Predictions of a model fitted to DFT for possibly hypothetical materials (not calculations)

[ML-r2SCAN] Hf2GeAs (Cm): imaginary dielectric function ε2 (interband only) at 1.5 eV = 15.3
[ML-r2SCAN] ordered Hf2Ta2Al1.2Ga1.8 (Pma2): imaginary dielectric function ε2 (interband only) at 1.5 eV = 26.2